compound; symmetry; system; method; ionization potential (IP) [eV]
Cs2CaMgSb2; P-4m2; (112) surface, from the bulk band edges; ML-r²SCAN+rVV10; 3.39
orthorhombic Ba3InP3; No. 62; (001)-oriented surface, from the bulk band edges; ML-r²SCAN; 2.31
orthorhombic WReS4; No. 35; (010)-oriented surface, from the bulk band edges; ML-HSE06; 5.63
Sr2ScWO6; P-1; (-111) surface, from the bulk band edges; ML-HSE06; 3.92